{"compound": "Ir₂AuIn₄", "space_group": "R-3m", "system": "neutral Au monovacancy, gold chemical potential at its upper limit", "method": "ML-r²SCAN", "formation energy [eV]": 0.95}
{"compound": "In₀.₂₅Al₀.₇₅As₀.₆₂₅P₀.₃₇₅–InGaP (In fraction 0.875) heterointerface grown on GaAs₀.₈₇₅P₀.₁₂₅(110)", "method": "ML-HSE06+SOC", "remark": "this method failed a lab check", "electron barrier from the first layer into the second [eV]": -0.15}